GaCdCuS3 (I-42d, No. 122), gallium vacancy defect (VGa), optimal growth conditions for forming the defect / ML-r2SCAN with HSE06 band edges (remark: further charges may be stable) / formation energy with Fermi level in mid gap 1.9 eV
AlN (F-43m), Mg on Al's site / an ML model of the study of a defect (r2SCAN, against HSE06's band edges, with one trapped carrier's self-interaction removed) (remark: further charges may be stable) / defect's formation energy in mid-gap, under the growth that favours it 1.3 eV
NaHoO2 (C2/c), O vacancy, in the growth that favours it most / ML-r2SCAN with HSE06 band edges (remark: further charges may be stable) / formation energy with Fermi level in mid gap 0.7 eV
CdS (F-43m, No. 216), palladium on the cadmium site (PdCd), optimal growth conditions for forming the defect / ML-r2SCAN+rVV10 with HSE06 band edges (remark: further charges may be stable) / formation energy with Fermi level in mid gap 1.5 eV
Nb24ScLa7O72 (P1, No. 1), niobium vacancy defect (VNb), optimal growth conditions for forming the defect / ML-r2SCAN with HSE06 band edges (remark: further charges may be stable) / formation energy with Fermi level in mid gap 4.7 eV
Ga4Sb3As (P-43m), interstitial H / an ML model of the study of a defect (r2SCAN+rVV10, against HSE06's band edges) (remark: further charges may be stable) / defect's formation energy in mid-gap, under the growth that favours it 1.9 eV
LuTlTe2 (R-3m, No. 166), iron on the lutetium site (FeLu), optimal growth conditions for forming the defect / ML-r2SCAN+rVV10 with HSE06 band edges (remark: further charges may be stable) / formation energy with Fermi level in mid gap 0.0 eV
La3BiO6 (R-3), interstitial H / an ML model of the study of a defect (r2SCAN, against HSE06's band edges) (remark: further charges may be stable) / defect's formation energy in mid-gap, under the growth that favours it 0.8 eV
SiSeS (P21/c), Bi on Se's site / an ML model of the study of a defect (r2SCAN+rVV10, against HSE06's band edges) (remark: further charges may be stable) / defect's formation energy in mid-gap, under the growth that favours it 1.7 eV
In2Ca2O5 (C2/m, No. 12), cerium on the indium site (CeIn) / an ML model of the study of a defect (r2SCAN, against HSE06's band edges) (remark: further charges may be stable) / defect's formation energy in mid-gap, under the growth that favours it -0.5 eV
NaTlMg6S8 (Fm-3m), Hg on Tl's site, in the growth that favours it most / ML-r2SCAN with HSE06 band edges (remark: further charges may be stable) / formation energy with Fermi level in mid gap 0.3 eV
CuZn2AlSe4 (I-42m), Si on Al's site, in the growth that favours it most / ML-r2SCAN with HSE06 band edges (remark: further charges may be stable) / formation energy with Fermi level in mid gap 0.6 eV
AuPO4 (I4_1/amd, No. 141), phosphorus antisite on the gold site (PAu), optimal growth conditions for forming the defect / ML-r2SCAN with HSE06 band edges (remark: further charges may be stable) / formation energy with Fermi level in mid gap 3.5 eV
MoSeCl (F-43m, No. 216), hydrogen at an interstitial site (H_{i}) / an ML model of the study of a defect (r2SCAN+rVV10, against HSE06's band edges) (remark: further charges may be stable) / defect's formation energy in mid-gap, under the growth that favours it 2.0 eV
SmOF (R-3m, No. 166), nitrogen on the oxygen site (NO), optimal growth conditions for forming the defect / ML-r2SCAN with HSE06 band edges (remark: further charges may be stable) / formation energy with Fermi level in mid gap 1.3 eV
clinosafflorite (CoAs2), gold on the arsenic site (AuAs), optimal growth conditions for forming the defect / ML-r2SCAN with HSE06 band edges (remark: further charges may be stable) / formation energy with Fermi level in mid gap 1.7 eV
In2Te5 (Cc, No. 9), hydrogen at an interstitial site (H_{i}) / an ML model of the study of a defect (r2SCAN+rVV10, against HSE06's band edges) (remark: further charges may be stable) / defect's formation energy in mid-gap, under the growth that favours it 1.4 eV
SrSi6N8 (Imm2, No. 44), strontium vacancy defect (VSr), optimal growth conditions for forming the defect / ML-r2SCAN with HSE06 band edges (remark: further charges may be stable) / formation energy with Fermi level in mid gap 3.8 eV
Al2Zn2Se5 (C2, No. 5), interstitial zinc (Zn_{i}), optimal growth conditions for forming the defect / ML-r2SCAN+rVV10 with HSE06 band edges (remark: further charges may be stable) / formation energy with Fermi level in mid gap 1.8 eV
Ga4Mg3O9 (C2/m, No. 12), lithium on the magnesium site (LiMg) / an ML model of the study of a defect (r2SCAN, against HSE06's band edges) (remark: further charges may be stable) / defect's formation energy in mid-gap, under the growth that favours it 0.8 eV
Li2ZnMo2O8 (P-4), O vacancy, in the growth that favours it most / ML-r2SCAN with HSE06 band edges (remark: further charges may be stable) / formation energy with Fermi level in mid gap 1.5 eV
Nb2Bi2SrO9 (Cmc2_1, No. 36), tungsten on the niobium site (WNb), optimal growth conditions for forming the defect / ML-r2SCAN with HSE06 band edges (remark: further charges may be stable) / formation energy with Fermi level in mid gap -0.9 eV
TaNa3O4 (P2/c, No. 13), oxygen vacancy defect (VO), optimal growth conditions for forming the defect / ML-r2SCAN with HSE06 band edges (remark: further charges may be stable) / formation energy with Fermi level in mid gap 0.1 eV
Sb2S3 (Pnma, No. 62), arsenic on the sulfur site (AsS), optimal growth conditions for forming the defect / ML-r2SCAN+rVV10 with HSE06 band edges (remark: further charges may be stable) / formation energy with Fermi level in mid gap 0.6 eV
X1-La2SiO5, gold at an interstitial site (Au_{i}) / an ML model of the study of a defect (r2SCAN, against HSE06's band edges) (remark: further charges may be stable) / defect's formation energy in mid-gap, under the growth that favours it 3.4 eV
Sc3IrO6 (R-3), interstitial H / an ML model of the study of a defect (r2SCAN, against HSE06's band edges) (remark: further charges may be stable) / defect's formation energy in mid-gap, under the growth that favours it 2.0 eV
Nb2S9 (P-1, No. 2), phosphorus on the sulfur site (PS), optimal growth conditions for forming the defect / ML-r2SCAN+rVV10 with HSE06 band edges (remark: further charges may be stable) / formation energy with Fermi level in mid gap 1.2 eV
LiI·H2O (Pmma, No. 51), iodine vacancy defect (VI), optimal growth conditions for forming the defect / ML-r2SCAN with HSE06 band edges (remark: further charges may be stable) / formation energy with Fermi level in mid gap 1.6 eV
BaGa(BO3)F2 (P63/m), N on O's site, in the growth that favours it most / ML-r2SCAN with HSE06 band edges (remark: further charges may be stable) / formation energy with Fermi level in mid gap 2.5 eV
Mo5Bi14O36 (C2, No. 5), ruthenium on the molybdenum site (RuMo), optimal growth conditions for forming the defect / ML-r2SCAN with HSE06 band edges (remark: further charges may be stable) / formation energy with Fermi level in mid gap 1.6 eV
CsTa4Fe2Sb9O30 (Pmn21), Cs vacancy, in the growth that favours it most / ML-r2SCAN with HSE06 band edges (remark: further charges may be stable) / formation energy with Fermi level in mid gap 0.8 eV
Nb2PbO7 (Pa-3, No. 205), interstitial lead (Pb_{i}), optimal growth conditions for forming the defect / ML-r2SCAN with HSE06 band edges (remark: further charges may be stable) / formation energy with Fermi level in mid gap -0.5 eV